Estimated by a model fitted to DFT

ML-HSE06 run on ZrHfO₄ [Pc, No. 7], W_{Hf}–V_{O} pair, ordered alloy structure (remark: shallow levels aren't counted) finished: transition level above valence band (+3/+2) = 3.12 eV
ML-estimated HSE06 run on rhombohedral AlLaO₃, Be_{Al}–Feᵢ pair (remark: shallow levels aren't counted) finished: transition level above valence band (+2/+1) = 1.77 eV
estimated HSE06 run on h-BN, Mo_{B}–Sc_{B} pair (remark: shallow levels aren't counted) finished: transition level above valence band (+1/0) = 3.16 eV
surrogate HSE06 run on HfSiO₄ [I4₁/amd, No. 141], In_{Hf}–Mg_{Hf} pair (remark: shallow levels aren't counted) finished: transition level above valence band (-2/-3) = 1.53 eV
estimated HSE06 run on bixbyite In₂O₃, Re_{In}–Hᵢ pair (remark: shallow levels aren't counted) finished: transition level above valence band (+5/+4) = 1.11 eV
surrogate HSE06 run on MgO [Fm-3m, No. 225], Ag_{Mg}–In_{Mg} pair (remark: shallow levels aren't counted) finished: transition level above valence band (+1/0) = 1.9 eV
surrogate HSE06 run on sinoite (Si₂N₂O), In_{Si}–Te_{N} pair (remark: shallow levels aren't counted) finished: transition level above valence band (+1/0) = 1.53 eV
surrogate HSE06 run on zircon (ZrSiO₄), V_{Si}–Feᵢ pair (remark: shallow levels aren't counted) finished: transition level above valence band (-1/-2) = 3.33 eV
ML-HSE06 run on diamond-cubic Ge [Fd-3m], F on Ge's site next to interstitial Li (remark: shallow levels aren't counted) finished: transition level above valence band (+2/+1) = 0.18 eV
surrogate HSE06 run on α-quartz SiO₂ [P3₂21, No. 154], B_{Si}–Oᵢ pair (remark: shallow levels aren't counted) finished: transition level above valence band (+1/0) = 1.23 eV
ML-estimated HSE06 run on Si-I, F_{Si}–Pt_{Si} pair (remark: shallow levels aren't counted) finished: transition level above valence band (0/-1) = 0.68 eV
surrogate HSE06 run on hexagonal La2O3 [P-3m1], Ga on La's site next to Hf on La's site (remark: shallow levels aren't counted) finished: transition level above valence band (+2/+1) = 0.34 eV
ML-HSE06 run on wurtzite GaN, Sn_{Ga}–Liᵢ pair (remark: shallow levels aren't counted) finished: transition level above valence band (+2/0) = 3.04 eV
estimated HSE06 run on wurtzite ZnO, Fe_{Zn}–Liᵢ pair (remark: shallow levels aren't counted) finished: transition level above valence band (+2/+1) = 1.17 eV
ML-estimated HSE06 run on diamond (C), Ag_{C}–Be_{C} pair (remark: shallow levels aren't counted) finished: transition level above valence band (-2/-3) = 4.87 eV
ML-HSE06 run on theta-Al2O3 [C2/m], P on O's site next to Zn on Al's site (remark: shallow levels aren't counted) finished: transition level above valence band (+2/0) = 2.18 eV